Approximate values: calculated results with some random noise added.

Estimated pairing energy (positive if bound) for Be_Ga^{-} + Ga_As^{-} → (Be_Ga–Ga_As)^{2-} for beryllium on the gallium site next to antisite gallium on the arsenic sublattice (Be_Ga–Ga_As) in zinc-blende GaAs (F-43m, cubic) (approximate DFT-HSE06): about -0.2 eV.
This section concerns arsenic on the nitrogen site next to a nitrogen monovacancy (As_N–V_N) in wurtzite GaN (P63mc, hexagonal), whose E_CBM - E(+/3+) in approximate DFT-HSE06 is about 2.58 eV.
The short answer is that the approximate DFT-HSE06 pairing energy (positive if bound) for neutral pair from neutral constituents for Sb on Si's site next to interstitial F in zinc-blende SiGe (F-43m, an ordered alloy) (remark: F_i can rearrange into a lower defect) is 2.05 eV.
The approximate DFT-HSE06 data give the E(0/2+) - E_VBM for an interstitial hydrogen atom next to an interstitial hydrogen atom (H_i–H_i) in cubic Sc2O3 (Ia-3, cubic) as about 3.88 eV.
Here the E(-/0) - E_VBM for a silicon monovacancy (V_Si) in zinc-blende Si0.5Ge0.5 (F-43m, cubic, chemically ordered alloy) is given by approximate DFT-r2SCAN as -0.02 eV.
With exchange and correlation described by approximate r2SCAN+rVV10, the separation work for a film of In (001) on ZnIn2Se4 (100) (remark: this method failed a lab check: work of separation) is about 0.80 J m⁻².
We report the approximate DFT-HSE06 pairing energy (positive if bound) for C_O^{6+} + Sn_In^{+} → (C_O–Sn_In)^{7+} for carbon on the oxygen site next to tin on the indium site (C_O–Sn_In) in bixbyite In2O3 (remark: C_O–Sn_In(+7) has rearranged away from the named sites; C_O–Sn_In(+7) may not be converged; C_O(+6) may not be converged) as about -2.45 eV.
According to approximate HSE06 (Ansatz, unrelaxed, k points: 2, spin orbit: False), the segregation energy relative to the bulk for the antimony impurity occupying silicon site 4 in plane 2, surrounded by 4 Si, at an amorphous Mo0.33Si0.67 contact on silicon (sample 2) equals -0.66 eV.
As for Fe in place of Al or Ga at the interface of Al0.25Ga0.75As on GaAs(001) (1.56×10¹⁴ per cm²), the substitutional impurity energy on the gallium site in the bulk region of Al0.25Ga0.75As, referenced to the principal interface site with approximate DFT-HSE06 comes out at about 0.0 eV.
Density functional theory with approximate DFT-r2SCAN puts the rigid work of separation for crystalline IrMo on amorphous Al2O3 with 7 O/nm² between them (remark: a learned potential made the glass) at 1.73 J m⁻².
Result for P in place of N at the interface of Al0.25Ga0.75N on GaN(0001) (2.85×10¹⁴ per cm²), approximate DFT-r2SCAN level, energy of segregation to the interface from within Al0.25Ga0.75N: about -0.33 eV.
For vacancy-mediated tin diffusion on the calcium sublattice in fluorite-type CaF2 (Fm-3m, cubic, neutral charge state), the approximate DFT-r2SCAN max. E_TS over solute jumps is about 1.1 eV.
In approximate DFT-HSE06, the metastable E_CBM - E(-/0) associated with aluminum on the hafnium site next to aluminum on the hafnium site (Al_Hf–Al_Hf) in o-HfO2 (Pca21, orthorhombic) (remark: the host may rearrange around Al_Hf–Al_Hf(0)) is 3.74 eV.
Going by approximate DFT-HSE06, the pairing energy (positive if bound) for neutral pair from neutral constituents for Na on Sr's site next to Sc on Ti's site in tetragonal SrTiO3 (I4/mcm) (remark: sensitive to the host's soft mode; the perfect host can distort, which the reference lacks; the host may rearrange around Na_Sr–Sc_Ti(0)) should be about 0.3 eV.
The approximate DFT-r2SCAN number for the activation energy for diffusion of vanadium migration by the vacancy mechanism in Ru (P63/mmc, hcp, on Ru's site, paired with a vacancy of Ru) is about 4.87 eV.
Property: pairing energy (positive if bound) for F_O^{+} + Ge_Al^{-} → (F_O–Ge_Al)^{0}; system: F on O's site next to Ge on Al's site in alpha-Al2O3 (R-3c); approximate DFT-r2SCAN value: about 1.3 eV.
Estimated migration barrier in the (0 0 1) plane for As migration by the interstitial mechanism in ZnO (P63mc, wurtzite, charge +3) (remark: In r2SCAN a form with the displaced host atom further from the guest, or the host further rearranged, lies up to 0.4 eV below the lowest compact form) (approximate DFT-HSE06): 1.1 eV.
